Surrogate-model predictions

With ML-r²SCAN+rVV10, we obtain for Pm-3m YB6(111) deposited on R-3m B6P(0001) (remark: this method failed a lab check: work of separation) an ideal work of separation (W_sep) of 3.1 J/m².
With ML-r²SCAN+rVV10, we obtain for Pm-3m Pd3Sn(100) deposited on Cmcm SrSn(111) an ideal work of separation (W_sep) of 2.5 J/m².